{"formula": "BiYCa3H2O5", "sg": "P-1, No. 2", "xc": "ML-r2SCAN shifted to the HSE06 gap", "birefringence Δn at long wavelengths": 0.058}
{"formula": "Na3POS3", "sg": "Cmc21, No. 36", "xc": "ML-r2SCAN shifted to the HSE06 gap", "birefringence Δn at long wavelengths": 0.143}
{"formula": "LuScAl2O6", "sg": "Pmc21", "xc": "ML-r2SCAN shifted to the HSE06 gap", "birefringence Δn at long wavelengths": 0.035}
{"formula": "CeCuLa2Se5", "sg": "Pnma, No. 62", "xc": "ML-r2SCAN shifted to the HSE06 gap", "birefringence Δn at long wavelengths": 0.052}
{"formula": "Hf2Ga2Te4Ru3W4Se12", "sg": "P1, No. 1", "xc": "ML-r2SCAN shifted to the HSE06 gap + SOC", "birefringence Δn at long wavelengths": 0.238}
{"formula": "FrCs2RuBr3F4", "sg": "P-1", "xc": "ML-r2SCAN+rVV10 shifted to the HSE06 gap", "birefringence Δn at long wavelengths": 0.104}
{"formula": "Rb3Li2ZrCl9", "sg": "P-3m1", "xc": "ML-r2SCAN+U shifted to the HSE06 gap", "birefringence Δn at long wavelengths": 0.0032}
{"formula": "BiGaO3", "sg": "R3c", "xc": "ML-r2SCAN+U shifted to the HSE06 gap", "birefringence Δn at long wavelengths": 0.063}
{"formula": "MoY3BaRbF18", "sg": "Pnn2, No. 34", "xc": "ML-r2SCAN+rVV10 shifted to the HSE06 gap", "birefringence Δn at long wavelengths": 0.0208}
{"formula": "NiCo7Sr16N16", "sg": "P21/m, No. 11", "xc": "ML-r2SCAN shifted to the HSE06 gap", "birefringence Δn at long wavelengths": 0.244}
{"formula": "Mn3SeO8", "sg": "P1, No. 1", "xc": "ML-r2SCAN+U shifted to the HSE06 gap", "birefringence Δn at long wavelengths": 0.234}
{"formula": "BeGdRbF6", "sg": "P21/m, No. 11", "xc": "ML-r2SCAN shifted to the HSE06 gap", "birefringence Δn at long wavelengths": 0.0102}
{"formula": "BiSbF6", "sg": "P1, No. 1", "xc": "ML-r2SCAN+rVV10 shifted to the HSE06 gap", "birefringence Δn at long wavelengths": 0.046}
{"formula": "C10H22Cl2N2", "sg": "C2/c", "xc": "ML-r2SCAN+rVV10 shifted to the HSE06 gap", "birefringence Δn at long wavelengths": 0.0232}
{"formula": "Ag2Sc2TeS3", "sg": "Cm, No. 8", "xc": "ML-r2SCAN shifted to the HSE06 gap", "birefringence Δn at long wavelengths": 0.140}
{"formula": "Ga3Zn3TmGe3N10", "sg": "P21, No. 4", "xc": "ML-r2SCAN shifted to the HSE06 gap", "birefringence Δn at long wavelengths": 0.0168}
{"formula": "AgCoFe2P6O19", "sg": "Cc, No. 9", "xc": "ML-r2SCAN+U shifted to the HSE06 gap", "birefringence Δn at long wavelengths": 0.050}
{"formula": "C14H20CoF10O8", "sg": "P-1, No. 2", "xc": "ML-r2SCAN+rVV10 shifted to the HSE06 gap", "birefringence Δn at long wavelengths": 0.120}
{"formula": "CdBiO2I", "sg": "P21/m, No. 11", "xc": "ML-r2SCAN shifted to the HSE06 gap + SOC", "birefringence Δn at long wavelengths": 0.122}
{"formula": "Ge3H4N2O2", "sg": "C2/c, No. 15", "xc": "ML-r2SCAN+rVV10 shifted to the HSE06 gap", "birefringence Δn at long wavelengths": 0.074}
{"formula": "Co3Ca2O8", "sg": "P-1, No. 2", "xc": "ML-r2SCAN+U shifted to the HSE06 gap", "birefringence Δn at long wavelengths": 0.34}
{"formula": "Al2Sr2O5", "sg": "Ima2, No. 46", "xc": "ML-r2SCAN+U shifted to the HSE06 gap", "birefringence Δn at long wavelengths": 0.0191}
{"formula": "AgKO2", "sg": "Pmmm, No. 47", "xc": "ML-r2SCAN shifted to the HSE06 gap", "birefringence Δn at long wavelengths": 0.75}
{"formula": "Pd4GaInF22", "sg": "P3m1, No. 156", "xc": "ML-r2SCAN shifted to the HSE06 gap", "birefringence Δn at long wavelengths": 0.032}
{"formula": "RhKTeO6", "sg": "P312, No. 149", "xc": "ML-r2SCAN shifted to the HSE06 gap", "birefringence Δn at long wavelengths": 0.45}
{"formula": "HgLi2SiO4", "sg": "I-42m, No. 121", "xc": "ML-r2SCAN shifted to the HSE06 gap", "birefringence Δn at long wavelengths": 0.075}
{"formula": "Y2AgKTe4", "sg": "P2/m, No. 10", "xc": "ML-r2SCAN+rVV10 shifted to the HSE06 gap", "birefringence Δn at long wavelengths": 0.115}
{"formula": "double perovskite TiZnGd2O6", "xc": "ML-r2SCAN+rVV10 shifted to the HSE06 gap", "birefringence Δn at long wavelengths": 0.045}
{"formula": "SrMnF6", "sg": "R-3", "xc": "ML-r2SCAN+U shifted to the HSE06 gap", "birefringence Δn at long wavelengths": 0.0066}
{"formula": "C18H8B2N4O4", "sg": "P-1", "xc": "ML-r2SCAN+rVV10 shifted to the HSE06 gap", "birefringence Δn at long wavelengths": 1.00}
{"formula": "CsNa3Li4H8", "sg": "P21/c", "xc": "ML-r2SCAN+rVV10 shifted to the HSE06 gap", "birefringence Δn at long wavelengths": 0.0091}
{"formula": "In2ScAlO6", "sg": "R3, No. 146", "xc": "ML-r2SCAN+U shifted to the HSE06 gap", "birefringence Δn at long wavelengths": 0.052}